A fitted model's guesses (not first-principles results)

At the ML-r2SCAN level, Sr₄FeGe₈Pt₆Rh (P6̄m2, #187) shows an estimated energy band gap of 0.00 eV.
According to ML-r2SCAN, Mn2CoAu (Imm2) has an estimated energy band gap of 0.00 eV.